Surrogate-model predictions

ML-predicted r2SCAN+rVV10 gives the BaPd(010)/Ti$_{2}$GaN(10$\bar{1}$1) interface a work of separation (WoS) of 1.33 J m-2.
ML-predicted r2SCAN+rVV10 predicts that the SmRh(110)/Nb$_{3}$B$_{2}$(100) interface has a work of separation (WoS) of 3.54 J m-2.
ML-predicted r2SCAN+rVV10 gives the Ta$_{2}$Se(001)/CuAu(001) interface a work of separation (WoS) of 1.38 J m-2.
ML-predicted r2SCAN+rVV10 gives the MgB$_{2}$(10$\bar{1}$1)/Y$_{3}$Ge$_{4}$(001) interface a work of separation (WoS) of 1.8 J m-2.
ML-predicted r2SCAN+rVV10 gives the AuSn(0001)/Li$_{2}$CN$_{2}$(100) interface (remark: this method failed a lab check: work of separation) a work of separation (WoS) of 0.57 J m-2.
ML-predicted r2SCAN+rVV10 gives Hf(0001) on Ga2O3(010) (β-gallia structure) (remark: this method failed a lab check: a work of adhesion's change between two substrates) an interfacial cleavage energy of 4.26 J m-2.
ML-predicted r2SCAN+rVV10 gives the LaSeF(10$\bar{1}$2)/WS$_{2}$(0001) interface a work of separation (WoS) of 0.42 J m-2.
ML-predicted r2SCAN+rVV10 predicts that the NbSb$_{2}$(10$\bar{1}$)/MgWO$_{4}$(110) interface (remark: this method failed a lab check: work of separation) has a work of separation (WoS) of 0.55 J m-2.
ML-predicted r2SCAN+rVV10 predicts that the HfIr$_{3}$(110)/BaSiN$_{2}$(010) interface (remark: this method failed a lab check: work of separation) has a work of separation (WoS) of 1.29 J m-2.
ML-predicted r2SCAN+rVV10 predicts that the LaCd(100)/Ge(100) interface (remark: this method failed a lab check: work of separation) has a work of separation (WoS) of 3.63 J m-2.
ML-predicted r2SCAN+rVV10 gives a film of Cu(111) on FeB-structured TiSi(001) (remark: this method has passed no lab check, and failed one on pairs that react) an interfacial cleavage energy of 2.85 J m-2.
ML-predicted r2SCAN+rVV10 predicts that the CoAl$_{2}$O$_{4}$(100)/YScO$_{3}$(100) interface has a work of separation (WoS) of 2.64 J m-2.
ML-predicted r2SCAN+rVV10 predicts that the BaAg$_{5}$(0001)/Zr(10$\bar{1}$1) interface has a work of separation (WoS) of 2.68 J m-2.
ML-predicted r2SCAN+rVV10 predicts that the Bi$_{2}$Ru$_{2}$O$_{7}$(110)/Cs$_{2}$TeCl$_{6}$(110) interface (remark: this method failed a lab check: work of separation) has a work of separation (WoS) of 0.57 J m-2.
ML-predicted r2SCAN+rVV10 gives Fddd TiSi2(010) on P-3m1 TiSe2(0001) a work of separation (WoS) of 0.78 J m-2.
ML-predicted r2SCAN+rVV10 predicts that the Ti$_{3}$SiC$_{2}$(0001)/cubic PbTiO$_{3}$(100) interface (remark: this method failed a lab check: work of separation) has a work of separation (WoS) of 3.42 J m-2.